Calculated results with some random noise added

Crystal	Space group	Case	Functional	Remark	Energy gain upon Ge_Si(0) + F_i(0) → Ge_Si–F_i(0) [eV]
α-quartz SiO2	P3221	interstitial F immediately neighbouring the Ge-on-Si substitution	approximate HSE06	Ge_Si–F_i can rearrange into a lower defect; F_i can rearrange into a lower defect	0.14